Estimates from a network trained on simulations (not calculations):

Hf₃TiC₂ (Amm2, No. 38) / ML-r2SCAN / Drude plasma frequency 3.51 eV
Ir₃Rh₂Sn₃ (P6̄2m, No. 189) / ML-r2SCAN / Drude plasma frequency 3.68 eV
Pd₂PtAu₆ (C2/m, No. 12) / ML-r2SCAN / Drude plasma frequency 5.87 eV
ScAgAuBi₂ (Amm2, No. 38) / ML-r2SCAN / Drude plasma frequency 4.08 eV